(112) MgHfPt surface in No. 129 | ML-r2SCAN meta-GGA | work function 3.79 eV
(111) Sc4Mg3Ag3 surface in No. 65 | ML-r2SCAN meta-GGA | work function 3.44 eV